Machine-learning estimates, not calculations

We ran ML-predicted HSE06 on the V_Si-Co_i complex in beta-SiC (remark: shallow levels aren't counted) and found that its ε(+1/0) above the valence band maximum is 1.17 eV.

We ran ML-estimated HSE06 on a complex of interstitial beryllium and interstitial hydrogen in monoclinic HfO2 and found that its binding energy (positive if they attract) (between neutral defects) is 2.22 eV.

When Mg on Si's site next to Sc on Si's site in hafnon, HfSiO4 is calculated with ML-estimated HSE06 (remark: shallow levels aren't counted), the -2/-3 level relative to the VBM is 2.15 eV.

When a nearest-neighbor pair of Y on the Al site and Be in place of one Al atom in alpha-Al2O3 (R-3c) is calculated with ML-estimated HSE06 (remark: shallow levels aren't counted), the transition level above valence band (0/-1) is 1.42 eV.

When a complex of interstitial Mn and interstitial Ni in hexagonal GaN is calculated with estimated HSE06, the association energy for Mn_i(+1) + Ni_i(0) → Mn_i–Ni_i(+1) is 0.59 eV.